Surrogate-model predictions for possibly hypothetical materials:

We ran ML-r2SCAN+rVV10 with HSE06 band edges on a magnesium-on-gallium substitution in Ag₂Ga₂TeSe₃ in C2 (remark: further charges may be stable) and found that its (0/1−) level relative to the valence band maximum is 0.02 eV. We ran ML-r2SCAN with HSE06 band edges on a gallium-on-germanium substitution in Ge(SO₃)₂ in P2₁/c (remark: further charges may be stable) and found that its (0/1−) level relative to the valence band maximum is 2.07 eV. When Mn on Si's site in SiSeS in C2/m is calculated with ML-r2SCAN+rVV10 with HSE06 band edges (remark: further charges may be stable), the (0/1−) level relative to the valence band maximum is 1.47 eV. When a silicon-on-vanadium substitution in V₂O₃(TeO₄)₂ in C2/c is calculated with ML-r2SCAN with HSE06 band edges (remark: further charges may be stable), the (0/1−) level relative to the valence band maximum is 2.65 eV. We ran ML-HSE06 on Zr on Al's site in Ba3Al4O9 in P-1 (remark: further charges may be stable) and found that its (0/1−) level relative to the valence band maximum is 5.29 eV. We ran ML-HSE06 on a chromium-on-tin substitution in Cu₂ZnSnSeS₃ in P1 (remark: further charges may be stable) and found that its (0/1−) level relative to the valence band maximum is 0.61 eV. When a dysprosium-on-tin substitution in La₃CuSnSe₇ in P6₃ is calculated with ML-HSE06 (remark: further charges may be stable; 4f levels left out), the (0/1−) level relative to the valence band maximum is 0.16 eV. When Te vacancy in Sr12Te3Se4S2O3 in C2/m is calculated with ML-HSE06 (remark: further charges may be stable), the (0/1−) level relative to the valence band maximum is 3.07 eV.